Estimated by a model fitted to DFT

Calculations on vacancy-mediated W diffusion in Sc2O3 (Ia-3) (bixbyite, on Sc's site, paired with a vacancy of Sc, charge 0) with ML-predicted r2SCAN yield a hopping barrier for long-range diffusion of 3.17 eV.

With ML-predicted HSE06, we obtain for N on the C sublattice and an interstitial K atom side by side in 4H-SiC a binding energy evaluated at the valence band's top of -0.48 eV.

With ML-HSE06, we obtain for As on N's site next to Re on Ga's site in wurtzite GaN (remark: shallow levels aren't counted) a distance of the +1/0 level below the conduction band of 0.69 eV.

With ML-HSE06, we obtain for Hf in place of one Si atom paired with Se replacing a N atom in β-Si3N4 a stabilization energy of the pair in Hf_Si(0) + Se_N(-1) → Hf_Si–Se_N(-1) of 1.34 eV.

Calculations on F on P's site next to Ta on In's site in zinc-blende InP (F-43m) with ML-HSE06 yield a complex binding energy with E_F at the conduction band's bottom of 0.88 eV.

Calculations on the Na_Al-Te_N pair in wurtzite AlN with ML-HSE06 (remark: shallow levels aren't counted) yield a E_C − ε(0/-1) of 3.34 eV.

Calculations on Cu(i)^0 in rhombohedral LiTaO3 with ML-predicted r2SCAN yield a migration enthalpy of 0.76 eV.

Calculations on Te on the Ge sublattice and one S atom in place of a host Ge atom side by side in diamond-cubic Ge (Fd-3m) with surrogate HSE06 yield a binding energy (positive if they attract) (between neutral defects) of 1.67 eV.

With surrogate HSE06, we obtain for a complex of Li at a site normally held by Ga and a single Cl atom replacing O at nearest-neighbour separation in β-Ga2O3 (remark: shallow levels aren't counted) a E_C − ε(0/-1) of 2.85 eV.

Calculations on Sb(Si) diffusing via V(Si) in C54 TiSi2 with estimated r2SCAN yield a kinetic barrier to long-range diffusion of 1.06 eV.

With ML-HSE06, we obtain for a complex of Y at a site normally held by Zn and one Cl atom in an interstitial position at nearest-neighbour separation in wurtzite ZnO (P63mc) a complex binding energy with E_F at the conduction band's bottom of -0.36 eV.

With estimated HSE06, we obtain for the As_O-Ni_Hf complex in HfO2 (Pca21) a binding energy (positive if they attract) (As_O(+5) + Ni_Hf(-2) → As_O–Ni_Hf(+3)) of 4.24 eV.

With ML-predicted HSE06, we obtain for substitutional arsenic on the aluminum sublattice paired with yttrium in place of one aluminum atom in θ-Al2O3 (C2/m) (remark: shallow levels aren't counted) a 0/-2 thermodynamic level (from VBM) of 5.67 eV.

With ML-HSE06, we obtain for K on Ti's site next to Si on O's site in antiferrodistortive SrTiO3 a binding energy (positive if they attract) (between neutral defects) of 4.37 eV.

Calculations on a Cd_Si substitution paired with a Ga atom occupying a Si site in hafnon, HfSiO4 with ML-predicted HSE06 yield a binding energy (Fermi level at the valence band's top) of 0.17 eV.

With ML-estimated HSE06, we obtain for a nearest-neighbor pair of substitutional O on the In sublattice and As substituting for Zn in InGaZnO4 (P2/m) (an ordered alloy) a binding energy in the neutral charge state of 1.98 eV.